Predictions of a model fitted to DFT (not calculations):

Calculations on RbPb in I4₁/acd with ML-r2SCAN yield an ε_s of 15.3.